Machine-learning estimates, not calculations

With ML-r²SCAN+rVV10, we obtain for a film of hafnium triselenide (101̄) on cubic carbon(110) a work of separation W_sep of 1.63 J m-2.

Calculations on lanthanum(111)/lanthanum aluminate (101̄4) with ML-r²SCAN+rVV10 (remark: this method failed a lab check: a work of adhesion's change between two substrates) yield a work of separation W_sep of 1.96 J m-2.

Calculations on P63/mmc Co(10-11) on Fm-3m Al(110) with ML-r²SCAN+rVV10 yield a work of separation W_sep of 3.52 J m-2.

Calculations on lanthanum(001)/Si-terminated pentamolybdenum trisilicide (110) with ML-r²SCAN+rVV10 (remark: this method has passed no lab check, and failed one on pairs that react) yield a work of separation W_sep of 2.72 J m-2.

With ML-r²SCAN+rVV10, we obtain for a film of molybdenum digermanide (001) on V₃Ge(110) a work of separation W_sep of 4.56 J m-2.

Calculations on a film of tantalum monoboride (001) on molybdenum diselenide (0001) with ML-r²SCAN+rVV10 (remark: this method failed a lab check: work of separation) yield a work of separation W_sep of 1.03 J m-2.

With ML-r²SCAN+rVV10, we obtain for a film of niobium phosphide (001) on CaAg(010) a work of separation W_sep of 2 J m-2.

Calculations on Pm-3n Nb3Au(100) on Fm-3m LaMg3(100) with ML-r²SCAN+rVV10 yield a work of separation W_sep of 2.87 J m-2.